# Approximate values from a learned model for possibly hypothetical materials (not simulated directly)

Q: What does ML-r2SCAN give for the Cd_Mg–Mg_Cd double antisite in tetragonal CdMgSi2P4 [I-4] (charge: 0)?
A: The energy cost of swapping two nearby atoms is -0.01 eV.

Q: What does ML-r2SCAN+rVV10 with HSE06 band edges give for Zn(0001) on Li2SiO3(100) (lithium metasilicate structure)?
A: The n-type barrier height is 3.26 eV.

Q: What does ML-r2SCAN give for orthorhombic NiEu2S3 [Pnma]?
A: The predicted energy gap is 0.00 eV.

Task: estimate the ML-PBEsol result for tetragonal Ag8Y2Li2BaCs [P4/mmm].
Answer: predicted energy gap 0.00 eV

Task: estimate the ML-r2SCAN+rVV10 result for amorphous silicon magnesium oxynitride (Mg/(Si+Mg) = 0.12, N/(N+O) = 0.21) (remark: a learned potential made the glass).
Answer: material density 2.53 g/cm3

Task: estimate the ML-r2SCAN result for Fe9O14 [C2/m].
Answer: modulus of rigidity (G) 61 GPa

Task: estimate the ML-r2SCAN+rVV10 with HSE06 band edges result for a film of RbLaO2 (10-14) (R-3m) on zinc thiogallate (100) (I-4).
Answer: ΔEv (RbLaO2 relative to ZnGa2S4) 2.35 eV

Task: estimate the ML-r2SCAN+rVV10 with HSE06 band edges result for single-layer bismuth telluride/zirconium carbide (100) (remark: this method failed a lab check).
Answer: n-type barrier height -0.75 eV